Approximate values: calculated results with some random noise added.

The value we adopt for the approximate HSE (2+/+) thermodynamic transition level above the valence band edge of the (La_Hf + Hᵢ) complex in hafnia (HfO₂) (No. 29) (remark: the host may rearrange around La_Hf–H_i(+2)) is about 0.11 eV.
For reference, the approximate r²SCAN work of adhesion W_ad for rigid separation for Sb on amorphous SiO2 (remark: a learned potential made the glass) is about 0.1 J/m².
For Mn on Ga's site next to Sc on Ga's site in wurtzite GaN (P63mc), the complex binding energy (neutral pair from neutral constituents, positive if bound) expected from approximate HSE is about 0.1 eV.
Note on the Al₀.₅Ga₀.₅As/GaAs(001) heterojunction with an interfacial Cl interstitial (1.56×10¹⁴/cm²): change in the band discontinuities ΔE_v and ΔE_c (Al₀.₅Ga₀.₅As minus GaAs) with approximate HSE is 0.06 eV.
If approximate PBE0 is used for the (Hf_Al + Mg_Al) complex in rhombohedral LAO, the resulting (2+/+) thermodynamic transition level above the valence band edge is 0.8 eV.
For the dopant–vacancy binding energy (positive for a bound pair) of Cu-vacancy-assisted migration of Cu-site Au in fcc copper, approximate r²SCAN yields about 0.22 eV.
For B in place of Ge or Si at the interface of Ge on Si(110) (0.8×10¹⁴ per cm²), we find the approximate r²SCAN ΔE_seg (bulk Ge → interface) to be 0.1 eV.
The approximate r²SCAN+rVV10 with HSE06 band edges functional places the band offset CBM(film) − CBM(substrate) for Si(100) (Fd3̄m)/WO₃(001) (P4/nmm) at 2.16 eV.
For Si on As's site next to interstitial H in cubic BAs (F-43m), the (0/2−) thermodynamic transition level above the valence band edge at the approximate HSE level of theory is about 2.1 eV.
Approximate r²SCAN with HSE06 band edges p-SBH for the RuB₂/Ga₂AsSb(110) metal-semiconductor junction (remark: this method failed its lab check): about 0.6 eV.
The approximate HSE data give the metastable (0/−) thermodynamic transition level below the conduction band edge for the (F_O + Va_O) complex in quartz-type germania as 1.4 eV.
Applied to 1L-PtTe₂/1L-HfS₂ (remark: unreliable, as it has next to no gap; this method failed a lab check: barrier for holes), approximate r²SCAN+rVV10 with HSE06 band edges gives the band offset VBM(bottom layer) − VBM(top layer) as about -1.76 eV.
For a system consisting of Zr interstitial migration in bixbyite indium(III) oxide (charge state +4) (remark: In r2SCAN a form with the displaced host atom further from the guest, or the host further rearranged, lies up to 0.8 eV below the lowest compact form; The lowest form's or the saddle's largest moves, in the smaller cell and then in HSE06, add up to over 0.8 Å, so HSE06's value is less sure), the approximate HSE 3D migration energy barrier E_m is about 1.50 eV.
The approximate r²SCAN (Ansatz, relaxing) functional places the segregation energy per point defect for a (20-21) grain boundary in Ru with S in hole 1 and O in hole 2 at about -1.49 eV.
We consider 1L-SnS₂/1L-HfNBr (remark: this method failed a lab check: barrier for holes), for which the approximate r²SCAN+rVV10 with HSE06 band edges band offset VBM(bottom layer) − VBM(top layer) is 0.51 eV.
